Estimated by a model fitted to DFT

Calculations on the niobium–zirconium complex (Nb_Hf–Zr_Hf) in monoclinic hafnium dioxide with ML-HSE06 (remark: shallow levels aren't counted) yield an ε(+/0) − E_v of 3.75 eV.